Formula; Space group; System; Theory; Remark; Result
BaSc2Si3O10; P21/m, #11; hydrogen at an interstitial site, optimal growth conditions for forming the defect; ML-r2SCAN with HSE06 band edges; further charges may be stable; defect formation energy at mid-gap 1.3 eV
Li2Ni4O5; Pnnm; -; ML-r²SCAN; -; predicted bandgap energy 2.4 eV
Na3OCl(110) on top of Si(100), coincidence cell 3; -; -; ML-r2SCAN+rVV10 with HSE06 band edges; -; VBO (Na3OCl relative to Si) -1.9 eV
amorphous Pb0.8Ta0.2O1.8N0.2/GaN; -; -; ML-r2SCAN with hybrid band edges; "a learned potential made the glass; this method failed a lab check"; conduction band offset (CBO, Pb0.8Ta0.2O1.8N0.2 minus GaN) 0.6 eV
Bi0.54Zr0.46O1.73 glass; -; -; ML-r²SCAN; a learned potential made the glass; DC dielectric constant 25
Sn3Ge; P-3m1; (10-10) surface; ML-r²SCAN; -; surface energy σ 0.7 J/m²
amorphous SiO2/HfO2 with an oxide layer of Y; -; -; ML-r²SCAN; "a learned potential made the glass; this method failed a lab check; the HfO2 is largely crystalline"; change in threshold voltage -0.39 V
MgZr3PtO3; P-62m, #189; -; ML-r²SCAN; -; bulk resistivity at room temperature 71 μΩ-cm
Mo5Si3(110)/ZnGa2Se4(100); -; -; ML-r2SCAN+rVV10 with HSE06 band edges; this method failed a lab check; electron injection barrier 1.3 eV
C2/m NbAs2(20-1) on Cm InGa3N4(010) [wurtzite (11-20)]; -; -; ML-r2SCAN+rVV10 with HSE06 band edges; this method failed a lab check; electron injection barrier 0.3 eV
Li2Ni5GeO8; P4122, #91; -; ML-r2SCAN+U; -; shear modulus of elasticity 99 GPa
V2H on 4H-SiC(0001); -; -; ML-r²SCAN; -; interfacial energy 1.4 J/m²
Ba3Mn2TiO9; P63/mmc, #194; -; ML-r2SCAN+U and HSE06; -; static dielectric constant ε0 32
TaCo3Mn4; Immm; (015) surface; ML-RPBE; -; DFT-RPBE adsorption energy E_ads of H -0.6 eV
P4mm BaTiO3(110) on P63/mmc YCuO2(10-10); -; -; ML-r2SCAN+rVV10 with HSE06 band edges; -; VBO (BaTiO3 relative to YCuO2) -1.8 eV
Te0.57Se0.27Bi0.16 glass; -; -; ML-r2SCAN+rVV10; a learned potential made the glass; mass density (ρ) 5.8 g/cc
RbPdTe; C2/m, #12; -; ML-HSE; -; predicted bandgap energy 0.0 eV
CdCN2(11-20) on top of BP(111)B; -; -; ML-r2SCAN+rVV10 with HSE06 band edges; -; VBO (CdCN2 relative to BP) -1.4 eV
RaSnF4; P4/nmm, #129; -; ML-r2SCAN+rVV10; -; average electron effective mass 0.7 m0
K4Nb3O10; I4/mmm, #139; -; ML-r²SCAN; -; shear modulus of elasticity 64 GPa
cobalt containing dissolved lanthanum at 550 kelvin; -; -; ML-r²SCAN; -; Gibbs free energy of grain boundary segregation -2.0 eV
Al(NH3)PO4; P3, #143; -; ML-r2SCAN+rVV10; -; average electron effective mass 0.5 m0
KLiAgSbS4; P-421m, #113; (001) surface; ML-r2SCAN+rVV10; -; surface energy σ 0.4 J/m²
PtZn2; R-3m, #166; (01-15) surface; ML-r2SCAN+D4; -; WF 4.6 eV